Calculated results with some random noise added

formula, space group, system, theory, remark, pairing energy (energy cost of separating the pair) for C_O•• + Hf_Ga• -> (C_O–Hf_Ga)••• [eV]
β-gallium sesquioxide, C2/m, Hf–C complex (Hf_Ga–C_O), approximate HSE06, the host may rearrange around C_O–Hf_Ga(+3); the host may rearrange around C_O(+2), -1.44